Estimates, from a fitted model

# ML-estimated thermal conductivity [W m⁻¹ K⁻¹]; ML-estimated volume per atom [Å³]; ML-estimated enthalpy of formation [eV/atom]; ML-estimated Debye characteristic temperature [K]
La6TeO12 2.37 15.83 -3.36 392
RbLu(WO4)2 2.71 13.30 -2.68 292
CaSnO2 3.88 17.10 -2.36 310
NdPdRh2 31.6 17.43 -0.60 259
La0.98Au0.02Br3 0.86 31.0 -2.32 180
NaLu(WO4)2 2.85 12.21 -2.66 315
K2LiLa3I6Cl6 0.58 32.9 -2.14 163
LaGaAs2 2.25 23.9 -1.00 288
Si2Br2O9 3.46 14.50 -1.09 362
K2TiTeO6 5.00 12.51 -2.21 569
Li3YbB2O6 4.87 10.03 -2.88 517
Sr1.99La0.01Nb2O7 1.35 13.66 -3.19 426
Ta4SiSe4 1.37 21.0 -0.75 218
Cu3NbS3.23Se0.77 2.92 20.6 -0.69 284
CsAlSb4 1.08 36.2 -0.31 168
Zn2Si 8.5 17.36 -0.06 413
CsRb5S3 0.92 37.7 -1.27 154
In3Ga4Sb6As 3.86 29.8 -0.20 239
NaLuTe2 1.84 30.5 -1.44 187
HgH2 2.90 15.07 0.26 134
(Br3O)2ZrF6 (C2/c) 0.98 21.5 -1.37 153
KEuO2 4.19 16.80 -2.79 337
Li6MnAu2 30.9 15.96 -0.27 233
GdAgP2 12.6 19.25 -0.84 307
TiCdN2 (I-42d) 9.0 13.42 -0.80 408
TiCrSb (F-43m) 4.99 17.50 -0.37 328
RbBaF3 1.89 22.0 -3.64 245
Nd2Te7Cl2O17 1.01 16.76 -1.73 251
BeBa3P8GeNi6 15.7 17.57 -0.77 362
RbI0.46Br0.54 1.78 44.7 -1.88 120
YSiPd 13.2 18.44 -1.05 327
Rb2Sn2Br3Cl3 0.491 34.3 -1.46 144